Rh<sub>3</sub>Sn<sub>5</sub>Ag<sub>3</sub>ScCa<sub>2</sub> in P4mm by ML-r2SCAN meta-GGA → plasma frequency 3.83 eV
Zn<sub>3</sub>Co<sub>9</sub>Si<sub>12</sub>Te<sub>14</sub>Pt<sub>6</sub> in R-3m by ML-r2SCAN meta-GGA → plasma frequency 2.18 eV
LaPt2Ga5 in Immm by ML-r2SCAN meta-GGA → plasma frequency 4.94 eV
Fe<sub>3</sub>LiCsP<sub>5</sub> in Pmma by ML-r2SCAN meta-GGA → plasma frequency 2.17 eV
Au<sub>2</sub>Mo<sub>4</sub>InMn<sub>4</sub> in P1 by ML-r2SCAN, from the Fermi surface → average plasma frequency 2.12 eV
PbNb<sub>2</sub>C in P6<sub>3</sub>/mmc by ML-r2SCAN meta-GGA → r2SCAN plasma frequency 5.31 eV
Ni2GeAl3 in R-3m by ML-r2SCAN meta-GGA → plasma frequency 5.67 eV
InRu<sub>5</sub>Sc<sub>2</sub>Si<sub>2</sub> in P4/mbm by ML-r2SCAN meta-GGA → plasma frequency 3.15 eV
CuCoYSi<sub>2</sub> in I-4m2 by ML-r2SCAN meta-GGA → plasma frequency 4.39 eV
RhLa<sub>2</sub>NaO<sub>6</sub> in Immm by ML-r2SCAN meta-GGA → plasma frequency 0.78 eV
Ti<sub>3</sub>Hf<sub>2</sub>N<sub>4</sub> in P-3m1 by ML-r2SCAN meta-GGA → plasma frequency 3.64 eV
Mg7Ag2In in P3m1 by ML-r2SCAN meta-GGA → plasma frequency 5.60 eV
VNb<sub>3</sub>Te<sub>8</sub> in P-6m2 by ML-r2SCAN+rVV10 → plasma frequency 1.33 eV
Rh<sub>4</sub>Y<sub>2</sub>CaSb<sub>3</sub> in P-4m2 by ML-r2SCAN meta-GGA → plasma frequency 2.82 eV
Co<sub>2</sub>Ti<sub>10</sub>Hf<sub>4</sub>I<sub>5</sub>N<sub>7</sub> in P-4m2 by ML-r2SCAN meta-GGA → plasma frequency 2.18 eV
Nb<sub>6</sub>LiScBa<sub>2</sub> in C2/m by ML-r2SCAN meta-GGA → plasma frequency 2.58 eV